Learned estimates of DFT results

PtGeTe (C2/m, no. 12) was studied in ML-r2SCAN, where its estimated band gap equals 0.00 eV.

Within ML-r2SCAN, Cu2InF8 (I422) is found to have an estimated band gap of 0.00 eV.

Mg35Fe (P-6m2) was studied in ML-r2SCAN, where its estimated band gap equals 0.00 eV.

Nd5Rh2B6 (R-3m, no. 166) was studied in ML-r2SCAN (remark: 4f levels left out), where its estimated band gap equals 0.00 eV.

La4Cu3Sn4 (C2/m, no. 12) was studied in ML-r2SCAN, where its estimated band gap equals 0.00 eV.

CsAg4S8 (P1, no. 1) was studied in ML-r2SCAN, where its estimated band gap equals 0.21 eV.

ScI3 (I4/mmm) was studied in ML-r²SCAN+rVV10, where its estimated band gap equals 1.81 eV.

Sc3CSF (Amm2, no. 38) was studied in ML-r2SCAN, where its estimated band gap equals 0.00 eV.

Within ML-r²SCAN+U, TlScUCl6 (P-31c, no. 163) is found to have an estimated band gap of 1.54 eV.

Within ML-r2SCAN, Li3HoSc2Sn3Pt4 (I-4m2, no. 119) (remark: 4f levels left out) is found to have an estimated band gap of 0.53 eV.

C5H7BrO2Co (P-1) was studied in ML-r²SCAN+rVV10, where its estimated band gap equals 1.94 eV.

Within ML-LDA, Ti5B6 (C2/m, no. 12) is found to have an estimated band gap of 0.00 eV.

Y2Zn2O5 (P2_1/c, no. 14) was studied in ML-r2SCAN, where its estimated band gap equals 2.76 eV.

La2ScIr3P4 (P-4m2, no. 115) was studied in ML-r2SCAN, where its estimated band gap equals 0.00 eV.

Within ML-optB86b-vdW, CeS2Cl2 (C2/m) is found to have an estimated band gap of 0.36 eV.

Ga2SiTe (I-42d) was studied in ML-r2SCAN, where its estimated band gap equals 1.10 eV.